Rough figures, taken from calculations and perturbed at random

Calculations on Al at a Si site beside an Al atom occupying a Si site in 3C-SiC with approximate HSE06 yield a transition level above valence band (-1/-2) of 1.18 eV.